Predictions of a model fitted to DFT for known or invented materials

formula  space group  functional  result
Ba22Nb10O47  P1  ML-r²SCAN + SOC  spin splitting of the valence band 0.1 meV
In$_6$CoBa$_2$  No. 164  ML-DFT (r2SCAN)  minimum unscreened ħω_p over polarizations 2.6 eV